| compound | space group | system | functional | remark | ε(0/+1) − E_v [eV] |
|---|---|---|---|---|---|
| Y₂O₂Te | I4/mmm | Te self-interstitial | ML-DD-RSH-CAM | further charges may be stable | 0.51 |
| Mn2InCr3Se8 | R-3m | As on Cr's site | ML-r2SCAN with HSE06 band edges | further charges may be stable | 0.62 |
| Cu3PSe4 | I-42m | Fe on Cu's site | ML-r2SCAN with HSE06 band edges | further charges may be stable | 0.66 |
| KCuS | Pnma | Mn dopant on a Cu site | ML-r2SCAN+rVV10 with HSE06 band edges | further charges may be stable | 1.27 |
| ordered Mg₀.₂₅Hg₀.₂₅Cd₀.₅S | I-42m | La dopant on a Hg site | ML-r2SCAN+rVV10 with HSE06 band edges | further charges may be stable | 2.19 |
| shandite-type Co₃InSnS₂ | - | Br dopant on a S site | ML-r2SCAN with HSE06 band edges | further charges may be stable | 0.63 |
| GeO₂ | Pbcn | Li interstitial | ML-r2SCAN with HSE06 band edges | further charges may be stable | 3.95 |
| Ba3Sr3Sb2N2 | P63/mmc | Sn on Sb's site | ML-HSE06 hybrid DFT | further charges may be stable | 0.12 |